# Learned estimates of DFT results

formula & space group & method & result \\
\hline
Nb3N4 & I4/mmm & ML-r2SCAN, quasi-harmonic to first order & r2SCAN-calculated average linear thermal expansivity at room temperature 7.2 10⁻⁶/K \\
DyNb4CoSi4 & I4mm & ML-r2SCAN, quasi-harmonic to first order & r2SCAN-calculated average linear thermal expansivity at room temperature 7.0 10⁻⁶/K \\
CaRu2Zn6 & P-31m & ML-r2SCAN, quasi-harmonic to first order & r2SCAN-calculated average linear thermal expansivity at room temperature 13.7 10⁻⁶/K \\
CaGa4O7 & C2/c & ML-r2SCAN meta-GGA & α_V/3 at room temperature 3.3 10⁻⁶/K \\
YCoZn & Imma & ML-r2SCAN, quasi-harmonic to first order & r2SCAN-calculated average linear thermal expansivity at room temperature 14.7 10⁻⁶/K \\
SrCaMo4O14 & P212121 & ML-r2SCAN+rVV10, quasi-harmonic to first order & r2SCAN-calculated average linear thermal expansivity at room temperature 13.7 10⁻⁶/K \\
MnNi6Ge6 & P6/mmm & ML-r2SCAN, quasi-harmonic to first order & r2SCAN-calculated average linear thermal expansivity at room temperature 14.3 10⁻⁶/K \\
ZrCu3 & Pm-3m & ML-r2SCAN, quasi-harmonic to first order & r2SCAN-calculated average linear thermal expansivity at room temperature 13.5 10⁻⁶/K \\
Li4ZrS4 & C2/m & ML-r2SCAN+rVV10 & α_V/3 at room temperature 22.8 10⁻⁶/K \\
KNaLi4N2 & P2 & ML-r2SCAN+rVV10, quasi-harmonic to first order & r2SCAN-calculated average linear thermal expansivity at room temperature 26.1 10⁻⁶/K \\
In4Te15Au8C18 & P4/mcc & ML-r2SCAN meta-GGA & α_V/3 at room temperature 9.6 10⁻⁶/K \\
InPt3Zn2 & P6/mmm & ML-r2SCAN+rVV10, quasi-harmonic to first order & r2SCAN-calculated average linear thermal expansivity at room temperature 10.7 10⁻⁶/K \\
YbCu2Si2 & I4/mmm & ML-r2SCAN meta-GGA & α_V/3 at room temperature 12.6 10⁻⁶/K \\
CuC & P-6m2 & ML-r2SCAN meta-GGA & α_V/3 at room temperature 12.2 10⁻⁶/K \\
Y10In5Ni2Mo2 & C2 & ML-r2SCAN meta-GGA & α_V/3 at room temperature 11.1 10⁻⁶/K \\
Ti3Te2O12 & Pbcn & ML-r2SCAN, quasi-harmonic to first order & r2SCAN-calculated average linear thermal expansivity at room temperature 2.9 10⁻⁶/K \\
tetragonal spinel zinc orthotitanate & - & ML-r2SCAN meta-GGA & α_V/3 at room temperature 8.7 10⁻⁶/K \\
Ca4SiAg3Au4 & C2/m & ML-r2SCAN, quasi-harmonic to first order & r2SCAN-calculated average linear thermal expansivity at room temperature 17.3 10⁻⁶/K \\
Ti3V10N16 & I4/m & ML-r2SCAN, quasi-harmonic to first order & r2SCAN-calculated average linear thermal expansivity at room temperature 8.2 10⁻⁶/K \\
ScFe6Ga6 & Immm & ML-r2SCAN meta-GGA & α_V/3 at room temperature 12.7 10⁻⁶/K \\
bismuth tantalate (BiTaO4) & C2/c & ML-r2SCAN meta-GGA & α_V/3 at room temperature 8.4 10⁻⁶/K \\
ReTi5N6 & C2/m & ML-r2SCAN, quasi-harmonic to first order & r2SCAN-calculated average linear thermal expansivity at room temperature 7.5 10⁻⁶/K \\
Zr4Nb3GaAg2C5 & R-3m & ML-r2SCAN, quasi-harmonic to first order & r2SCAN-calculated average linear thermal expansivity at room temperature 7.7 10⁻⁶/K \\
ordered Sr0.8Ca0.2O & I4/m & ML-r2SCAN, quasi-harmonic to first order & r2SCAN-calculated average linear thermal expansivity at room temperature 13.0 10⁻⁶/K \\
Gd6GeWS2Br2 & P63/mmc & ML-r2SCAN, quasi-harmonic to first order & r2SCAN-calculated average linear thermal expansivity at room temperature 13.1 10⁻⁶/K \\
Au5ZnBi & P4/mmm & ML-r2SCAN meta-GGA & α_V/3 at room temperature 20.0 10⁻⁶/K \\
Y2RhZn16 & R3m & ML-r2SCAN meta-GGA & α_V/3 at room temperature 17.1 10⁻⁶/K \\
Na2ZnP2O7 & P42/mnm & ML-r2SCAN meta-GGA & α_V/3 at room temperature 14.2 10⁻⁶/K \\
MgAl3 & I4/mmm & ML-r2SCAN meta-GGA & α_V/3 at room temperature 19.0 10⁻⁶/K \\
AgIrS2 & R-3m & ML-r2SCAN+rVV10 & α_V/3 at room temperature 5.0 10⁻⁶/K \\
LiHf5ScBi5 & P3m1 & ML-r2SCAN, quasi-harmonic to first order & r2SCAN-calculated average linear thermal expansivity at room temperature 11.2 10⁻⁶/K \\
VReB2C & C2 & ML-r2SCAN, quasi-harmonic to first order & r2SCAN-calculated average linear thermal expansivity at room temperature 5.0 10⁻⁶/K \\